Estimates for ideal, clean interfaces

[ML-estimated r2SCAN+rVV10] YPt₂ (111)/CrB₄ (001) junction: W_sep = 3.88 J/m2